Surrogate-model predictions (not simulated directly)

Al0.5625Ga0.4375As0.4375Sb0.5625/InAs0.5625P0.4375 on InP(001) by ML-HSE06 + spin-orbit coupling (remark: this method failed a lab check) → conduction-band edge of InAs<sub>0.5625</sub>P<sub>0.4375</sub> above that of Al<sub>0.5625</sub>Ga<sub>0.4375</sub>As<sub>0.4375</sub>Sb<sub>0.5625</sub> -1.0 eV
interface of ZnS<sub>0.625</sub>Se<sub>0.0625</sub>Te<sub>0.3125</sub> with In<sub>0.1875</sub>Ga<sub>0.8125</sub>As<sub>0.5625</sub>Sb<sub>0.4375</sub>, coherently strained to (001)-oriented GaAs by ML-HSE06 + spin-orbit coupling (remark: this method failed a lab check) → conduction-band edge of In<sub>0.1875</sub>Ga<sub>0.8125</sub>As<sub>0.5625</sub>Sb<sub>0.4375</sub> above that of ZnS<sub>0.625</sub>Se<sub>0.0625</sub>Te<sub>0.3125</sub> -0.2 eV
interface of In<sub>x</sub>Al<sub>1−x</sub>P (x = 0.625) with GaAs, coherently strained to (001)-oriented InP by ML-HSE06 + spin-orbit coupling (remark: this method failed a lab check) → conduction-band edge of GaAs above that of In<sub>0.625</sub>Al<sub>0.375</sub>P -0.6 eV
interface of In<sub>0.5625</sub>Ga<sub>0.4375</sub>As<sub>0.9375</sub>P<sub>0.0625</sub> with Zn<sub>0.4375</sub>Cd<sub>0.5</sub>Mg<sub>0.0625</sub>Se, coherently strained to (001)-oriented InP by ML-HSE06 + spin-orbit coupling (remark: this method failed a lab check) → conduction-band edge of Zn<sub>0.4375</sub>Cd<sub>0.5</sub>Mg<sub>0.0625</sub>Se above that of In<sub>0.5625</sub>Ga<sub>0.4375</sub>As<sub>0.9375</sub>P<sub>0.0625</sub> 0.3 eV
interface of Al<sub>0.9375</sub>Ga<sub>0.0625</sub>As<sub>0.875</sub>Sb<sub>0.125</sub> with Al<sub>x</sub>Ga<sub>1−x</sub>As (x = 0.9375), coherently strained to (110)-oriented GaAs by ML-HSE06 + spin-orbit coupling (remark: this method failed a lab check) → conduction-band edge of Al<sub>0.9375</sub>Ga<sub>0.0625</sub>As above that of Al<sub>0.9375</sub>Ga<sub>0.0625</sub>As<sub>0.875</sub>Sb<sub>0.125</sub> 0.1 eV
interface of ZnSe with In<sub>x</sub>Ga<sub>1−x</sub>P (x = 0.5), coherently strained to (001)-oriented GaAs<sub>0.9375</sub>P<sub>0.0625</sub> by ML-HSE06 + spin-orbit coupling (remark: this method failed a lab check) → conduction-band edge of In<sub>0.5</sub>Ga<sub>0.5</sub>P above that of ZnSe 0.0 eV
interface of In<sub>0.4375</sub>Al<sub>0.5625</sub>As<sub>0.25</sub>Sb<sub>0.75</sub> with In<sub>x</sub>Ga<sub>1−x</sub>Sb (x = 0.4375), coherently strained to (001)-oriented GaSb by ML-HSE06 + spin-orbit coupling (remark: this method failed a lab check) → conduction-band edge of In<sub>0.4375</sub>Ga<sub>0.5625</sub>Sb above that of In<sub>0.4375</sub>Al<sub>0.5625</sub>As<sub>0.25</sub>Sb<sub>0.75</sub> -0.3 eV
interface of In<sub>0.9375</sub>Al<sub>0.0625</sub>As<sub>0.5</sub>P<sub>0.5</sub> with InAs<sub>1−x</sub>P<sub>x</sub> (x = 0.625), coherently strained to (001)-oriented InP by ML-HSE06 + spin-orbit coupling (remark: this method failed a lab check) → conduction-band edge of InAs<sub>0.375</sub>P<sub>0.625</sub> above that of In<sub>0.9375</sub>Al<sub>0.0625</sub>As<sub>0.5</sub>P<sub>0.5</sub> 0.0 eV
interface of Cd<sub>x</sub>Zn<sub>1−x</sub>O (x = 0.125) with In<sub>x</sub>Ga<sub>1−x</sub>N (x = 0.125), coherently strained to (0001)-oriented Al<sub>0.1875</sub>Ga<sub>0.8125</sub>N by ML-HSE06 + spin-orbit coupling (remark: this method failed a lab check) → conduction-band edge of In<sub>0.125</sub>Ga<sub>0.875</sub>N above that of Cd<sub>0.125</sub>Zn<sub>0.875</sub>O 0.3 eV
GaAs/Zn0.875Mg0.125S0.375Se0.5Te0.125 on GaAs(001) by ML-HSE06 + spin-orbit coupling (remark: this method failed a lab check) → conduction-band edge of Zn<sub>0.875</sub>Mg<sub>0.125</sub>S<sub>0.375</sub>Se<sub>0.5</sub>Te<sub>0.125</sub> above that of GaAs 0.2 eV
interface of Al<sub>x</sub>Ga<sub>1−x</sub>Sb (x = 0.5625) with In<sub>x</sub>Al<sub>1−x</sub>As (x = 0.75), coherently strained to (110)-oriented InP by ML-HSE06 + spin-orbit coupling (remark: this method failed a lab check) → conduction-band edge of In<sub>0.75</sub>Al<sub>0.25</sub>As above that of Al<sub>0.5625</sub>Ga<sub>0.4375</sub>Sb -0.5 eV
interface of Hg<sub>x</sub>Zn<sub>1−x</sub>Te (x = 0.3125) with Al<sub>0.8125</sub>Ga<sub>0.1875</sub>As<sub>0.4375</sub>Sb<sub>0.5625</sub>, coherently strained to (110)-oriented AlSb by ML-HSE06 + spin-orbit coupling (remark: this method failed a lab check) → conduction-band edge of Al<sub>0.8125</sub>Ga<sub>0.1875</sub>As<sub>0.4375</sub>Sb<sub>0.5625</sub> above that of Hg<sub>0.3125</sub>Zn<sub>0.6875</sub>Te 0.1 eV